Ag2ZnGeSe4 in I-4, missing zinc atom, at the chemical potential limit most favorable to the defect by ML-r2SCAN with HSE06 band edges (remark: further charges may be stable) => midgap formation energy 0.8 eV
aluminum orthoborate in P-31c, interstitial hydrogen atom by an ML model of the study of a defect (r2SCAN, against HSE06's band edges) (remark: further charges may be stable) => formation energy of the defect with the Fermi level at mid-gap, under growth conditions that favour it 2.6 eV
Ge3Si in P-4m2, aluminum substitutional on germanium by an ML model of the study of a defect (r2SCAN, against HSE06's band edges) (remark: further charges may be stable) => formation energy of the defect with the Fermi level at mid-gap, under growth conditions that favour it 0.2 eV
Ba2Sr2GeTe2 in Fdd2, iron substitutional on strontium, at the chemical potential limit most favorable to the defect by ML-r2SCAN with HSE06 band edges (remark: further charges may be stable) => midgap formation energy 2.3 eV
indium monosulfide in I4/mmm, interstitial carbon atom by an ML model of the study of a defect (r2SCAN, against HSE06's band edges) (remark: further charges may be stable) => formation energy of the defect with the Fermi level at mid-gap, under growth conditions that favour it 3.8 eV
BaHfSi3O9 in P-6c2, Si on Hf's site, in the growth that favours it most by ML-r2SCAN with HSE06 band edges (remark: further charges may be stable) => midgap formation energy 1.4 eV
Nd3TiIn3O11 in Cm, chlorine substitutional on oxygen, at the chemical potential limit most favorable to the defect by ML-r2SCAN with HSE06 band edges (remark: further charges may be stable) => midgap formation energy 1.1 eV
yttrium carbonate in I2_13, chromium substitutional on yttrium, at the chemical potential limit most favorable to the defect by ML-r2SCAN with HSE06 band edges (remark: further charges may be stable) => midgap formation energy 1.1 eV
TbIn2O4Cl in P4/mmm, erbium substitutional on indium, at the chemical potential limit most favorable to the defect by ML-r2SCAN with HSE06 band edges (remark: further charges may be stable) => midgap formation energy 0.3 eV
Ba2SrAl2P4 in C2/m, silicon substitutional on aluminum, at the chemical potential limit most favorable to the defect by ML-r2SCAN+rVV10 with HSE06 band edges (remark: further charges may be stable) => midgap formation energy 0.5 eV
Na2MgSbBr in P4/nmm, interstitial H by an ML model of the study of a defect (r2SCAN, against HSE06's band edges) (remark: further charges may be stable) => formation energy of the defect with the Fermi level at mid-gap, under growth conditions that favour it 1.6 eV
AgZn3GaTe5 in P1, fluorine substitutional on tellurium by an ML model of the study of a defect (r2SCAN, against HSE06's band edges) (remark: further charges may be stable) => formation energy of the defect with the Fermi level at mid-gap, under growth conditions that favour it 1.9 eV
BiSbTe3 in R3m, interstitial hydrogen atom by an ML model of the study of a defect (r2SCAN+rVV10, against HSE06's band edges) (remark: further charges may be stable) => formation energy of the defect with the Fermi level at mid-gap, under growth conditions that favour it 1.6 eV
Be2TeSe in Pna2_1, arsenic substitutional on tellurium by an ML model of the study of a defect (r2SCAN+rVV10, against HSE06's band edges, with one trapped carrier's self-interaction removed) (remark: further charges may be stable) => formation energy of the defect with the Fermi level at mid-gap, under growth conditions that favour it -0.1 eV
Ag2InBS4 in I-4, thallium substitutional on boron, at the chemical potential limit most favorable to the defect by ML-r2SCAN with HSE06 band edges (remark: further charges may be stable) => midgap formation energy 0.8 eV
Cu3NbO4 in P-1, nitrogen substitutional on oxygen, at the chemical potential limit most favorable to the defect by ML-r2SCAN with HSE06 band edges (remark: further charges may be stable) => midgap formation energy 2.5 eV